Neural-network predictions for known or invented materials

NbRhGa in P4/nmm, no. 129 by ML-r2SCAN => electrical resistivity at 300 K 29 μΩ·cm
Ru2Ir3Zn in P4/mmm, no. 123 by ML-PBEsol+SOC => electrical resistivity at 300 K 13 μΩ·cm